ML estimates for known or invented materials.

| Compound | Symmetry | System | Functional | Work function [eV] |
|---|---|---|---|---|
| NaIr3Sb2 | C2/m | (201) surface | ML-r2SCAN | 3.63 |
| monoclinic Ni20Mo3B6 | C2/m, no. 12 | (40-1) surface plane | ML-r2SCAN | 4.88 |
| tetragonal Al3Co2V | P4/mmm, no. 123 | (001) surface plane | ML-PBEsol | 3.93 |
| rhombohedral Pt10Fe2Ca10Li3 | R-3m, no. 166 | (01-12) surface plane | ML-r2SCAN | 2.86 |